Estimated by a model fitted to DFT

With ML-predicted r²SCAN+rVV10, we obtain for Cu3Au(111) on Ta-ended Ta2N(10−11) (ε-Fe2N structure) (remark: this method has passed no lab check, and failed one on pairs that react) a separation work of 3.84 J/m2.
Calculations on Pm-3m ScAl3 (110)/Fm-3m Mg2Sn (111) with ML-predicted r²SCAN+rVV10 (remark: this method failed a lab check: work of separation) yield an ideal work of separation (W_sep) of 1.41 J/m2.
Calculations on Cmcm Pd3Te2 (010)/Fm-3m Au (100) with ML-predicted r²SCAN+rVV10 yield an ideal work of separation (W_sep) of 1.99 J/m2.
Calculations on F-43m NiMnSb (111)/P63/mmc Ho (0001) with ML-predicted r²SCAN+rVV10 yield an ideal work of separation (W_sep) of 2.85 J/m2.
Calculations on C2/m NbAs2 (20-1)/I4/mmm Bi2O2Te (112) with ML-predicted r²SCAN+rVV10 (remark: this method failed a lab check: work of separation) yield an ideal work of separation (W_sep) of 0.82 J/m2.
Calculations on P6/mmm YbSi2 (10-11)/R-3m HgIn (10-14) with ML-predicted r²SCAN+rVV10 yield an ideal work of separation (W_sep) of 1.13 J/m2.
With ML-predicted r²SCAN+rVV10, we obtain for Pm-3m LaPd3(111) on F-43m CuI(110) (remark: this method failed a lab check: work of separation) an ideal work of separation (W_sep) of 1.26 J/m2.
With ML-predicted r²SCAN+rVV10, we obtain for Fm-3m Cu (100)/Pnnm PtO2 (100) (remark: this method failed a lab check: work of separation) an ideal work of separation (W_sep) of 3.03 J/m2.
With ML-predicted r²SCAN+rVV10, we obtain for I4/mmm TaNi2 (110)/Fm-3m VH2 (111) an ideal work of separation (W_sep) of 3.4 J/m2.
With ML-predicted r²SCAN+rVV10, we obtain for a film of Cu (001) on YB-terminated YB2 (11−21) (remark: this method has passed no lab check, and failed one on pairs that react) a separation work of 2.82 J/m2.
Calculations on P63/mmc Ru (0001)/P42/mnm TiO2 (101) with ML-predicted r²SCAN+rVV10 (remark: this method failed a lab check: work of separation) yield an ideal work of separation (W_sep) of 1.77 J/m2.
Calculations on Pm-3m SrTl (100)/P-4m2 AlInAs2 (112) [zincblende (110)] with ML-predicted r²SCAN+rVV10 (remark: this method failed a lab check: work of separation) yield an ideal work of separation (W_sep) of 1.33 J/m2.